Predictions of a model fitted to DFT.

[ML-r2SCAN+rVV10] MgAlZnAuS4 (I-42m, no. 121): density = 4.45 g/cm³